Task: estimate the ML-r2SCAN result for Ba3AgN (Pm-3m).
Answer: plasmonic quality −ε1/ε2 at 633 nm 0.0